* Nd3MnGaS7 (10-10) surface in P63: ML-DFT-r2SCAN surface energy per unit area 0.75 J m⁻²
* CuZn(110) on In2O3(0001) (corundum structure): ML-r2SCAN+rVV10 with HSE06 band edges barrier height ΦBn -0.27 eV
* NdGeSi (1 2 0) surface in Imma: ML-DFT-r2SCAN work function Φ 3.82 eV
* LaIn2Br5 in Pnma, (121) surface: ML-DFT-r2SCAN E_vac − E_VBM 5.90 eV
* amorphous silicon aluminum scandium oxynitride (Al/(Si+Al+Sc) = 0.32, Sc/(Si+Al+Sc) = 0.2, N/(N+O) = 0.21): ML-DFT-r2SCAN (remark: a learned potential made the glass) formation energy -2.69 eV atom⁻¹
* YN in Fm-3m, Au on N's site: ML-DFT-HSE06 (remark: further charges may be stable) (0/-) defect level above the top of the valence band 1.13 eV
* SrRh2Se4 in P21/m, interstitial Sr: ML-r2SCAN with HSE06 band edges (remark: further charges may be stable) (+/0) defect level above the top of the valence band 1.23 eV
* Y4PdGa12 in Im-3m: ML-DFT-r2SCAN predicted E_gap 0.00 eV
* purple plague (111)/single-layer α-In2Se3 (octahedral indium down) junction: ML-r2SCAN+rVV10 rigid work of separation 1.39 J m⁻²
* Nb3Ag2MoN3O19 in C2: ML-DFT-r2SCAN bulk modulus 43.2 GPa
* R-3m cesium oxide (0001) contacted by Fm-3m titanium nitride (100): ML-r2SCAN+rVV10 with HSE06 band edges (remark: this method failed a lab check) barrier height ΦBn 1.64 eV
* Zr3Mg on top of alumina: ML-DFT-r2SCAN (remark: a learned potential made the glass) unrelaxed work of adhesion 2.35 J m⁻²
* TlEuPS4 in Pnma, interstitial Li (Li_i): ML-DFT-HSE06 (remark: further charges may be stable) (+/0) defect level above the top of the valence band 1.92 eV
* Sr2FeTaO6 in Fm-3m, neutral O vacancy, O-rich: ML-r2SCAN+U formation enthalpy 5.14 eV
* BeHfO3 (11-20) surface in R-3c: ML-DFT-r2SCAN surface energy per unit area 1.35 J m⁻²
* Ti17CdW3O44 in Pmc21: ML-DFT-r2SCAN hole effective mass mp* 5.0 m₀
* VSe (vanadium monoselenide) in P63/mmc: ML-DFT-r2SCAN average linear thermal expansion coefficient at room temperature 10.9 ×10⁻⁶ K⁻¹
* SrSnO3/Sr0.5Ca0.5Sn0.75Ge0.25O3 on SrTiO3(001): an ML model of a dielectric-dependent hybrid with spin–orbit coupling (remark: this method failed a lab check) hole barrier from the first layer into the second layer -0.13 eV
* Na7Mg2NbGe2P8 in P31m: ML-HSEsol optical dielectric constant 7.31
* GaP0.6875As0.3125/In0.375Ga0.625As0.3125P0.6875 heterostructure grown on AlAs0.9375Sb0.0625(001): ML-HSE06 with spin–orbit coupling (remark: this method failed a lab check) electron barrier from the first layer into the second layer -0.10 eV
* Au3Cu3Sr2 (1 0 0) surface in P-4m2: ML-DFT-r2SCAN surface energy per unit area 0.79 J m⁻²
* C3S2 in Cmce: ML-GW (G₀W₀@r2SCAN) predicted E_gap 3.85 eV
* La3InO6 in P2/m: ML-DFT-r2SCAN bulk modulus 122 GPa
* amorphous SiO2/HfO2 gate stack with 75% Cs–25% Sn oxide dipole layer: ML-DFT-r2SCAN (remark: a learned potential made the glass; this method failed a lab check; the HfO2 is largely crystalline) threshold voltage shift -1.749 V